Formula  Symmetry  Case  Method  Ionization potential (IP) [eV]
trigonal KPbYCl6  P-31c, #163  (0001) slab, from the bulk band edges  ML-HSE06  7.30
cubic YScW3O12  P213, #198  (110) slab, from the bulk band edges  ML-r2SCAN  9.50
SrTiO3  P4mm  (110) surface, from the bulk band edges  ML-r2SCAN  6.39
hexagonal SrCaAg2P2  P63/mmc, #194  (10-11) slab, from the bulk band edges  ML-HSE06  2.56
Y2CaSnO6  P21/c  (10-1) surface, from the bulk band edges  ML-HSE06  6.81
Cu2Si2O5  C2  (10-1) surface, from the bulk band edges  ML-HSE06  6.87
orthorhombic Ba2LaInTe5  Cmc21, #36  (010) slab, from the bulk band edges  ML-r²SCAN+rVV10  5.62
monoclinic Cs3TlSb2  C2/m, #12  (001) slab, from the bulk band edges  ML-HSE06  2.35
orthorhombic Rb2AgBrF8  Immm, #71  (010) slab, from the bulk band edges  ML-r2SCAN  7.61
monoclinic HgZn2Te3  Cc, #9  (11-1) slab, from the bulk band edges  ML-r²SCAN+rVV10  5.24
Ca2CuSbTe  P63/mmc  (10-13) surface, from the bulk band edges  ML-r2SCAN  3.21
SrCa2(SiO3)2F2  Cmcm  (111) surface, from the bulk band edges  ML-HSE06  6.91